Estimates, from a fitted model

Under ambient conditions, HCu2Al(CN2)4 has an ML-estimated electron affinity χ of 2.8 eV.
AgBiSe2O8 is described by an ML-estimated highest phonon frequency of 110 meV.